Estimates, from a fitted model

Table. ML-estimated highest phonon frequency [cm⁻¹].
Sc2CuO4 670
cubic Lu2HgSe4 (Fd-3m, cubic) 220
LaZn2Ge2As5 270
GaCo4S8 420
Rh7S2 380
K2PtI4 190
Cs2MnH9 1900
Ca5B3S9Cl 920
tetragonal SnSiS (P4/nmm, tetragonal) 400
CoC5H5S2O2 3300
Dy6Mn2Fe3O16 650
BaPd0.9Cu0.1Te2O6 780
Ba2Gd3Si7 380
Mg7BiO12 700
NaSr2ClO6 900
Co0.47Fe0.53Sb2O4F0.49 760